Estimates, from a fitted model

Each compound, then its ML-estimated band gap [eV]
Ba0.4Ga1.6O3 | 4.62
LiPb2Br5 | 3.51
KYbTe4 | 0.75
Be2Sb2O7 | 4.48
RbBe2CdBr3I4 | 4.16
O30Rb4Ta11 (R-3m, #166) | 4.00
MgFeV2O7 | 1.91
Mg0.08Hg2.92As2S8 | 2.21